Estimates, from a fitted model

Columns: ML-estimated effective electron mass [m₀]; ML-estimated hardness [gigapascals]; ML-estimated polycrystalline bulk modulus [GPa]
BaZr0.9Hf0.1O3 is 0.60 9.2 156
In2Mg2Se5 is 0.16 1.87 38.8
TbCa2TeCl5 is 1.6 1.46 29.2